crystalline AlRuN2 on amorphous ZrO2 with 2 O/nm² between them; ML-r2SCAN (remark: a learned potential made the glass); rigid work of separation 3.73 J/m^2
ZrO2 with a crystalline LaTiC2 overlayer, with 2 O/nm² at the interface; ML-r2SCAN (remark: a learned potential made the glass); rigid work of separation 4.00 J/m^2
ZrO2 with a Ti3Al overlayer; ML-r2SCAN (remark: a learned potential made the glass); rigid work of separation 4.11 J/m^2
HfO2 with a W3Mg overlayer; ML-r2SCAN (remark: a learned potential made the glass); rigid work of separation 2.44 J/m^2
crystalline Hf3ZrN4 on amorphous ZrO2; ML-r2SCAN (remark: a learned potential made the glass); rigid work of separation 2.94 J/m^2
W3Tc on amorphous Al2O3; ML-r2SCAN (remark: a learned potential made the glass); rigid work of separation 2.42 J/m^2
Al2O3 with a crystalline NP overlayer, with 7 O/nm² at the interface; ML-r2SCAN (remark: a learned potential made the glass); rigid work of separation 2.70 J/m^2
Al2O3 with a Be3Ir overlayer, with 4.5 O/nm² at the interface; ML-r2SCAN (remark: a learned potential made the glass); rigid work of separation 3.38 J/m^2